At the ML-r²SCAN level, rhombohedral Ba5Dy2AlNi2Ag (space group R-3m, rhombohedral) shows an imaginary dielectric function ε2 (interband only) at 0.5 eV of 52.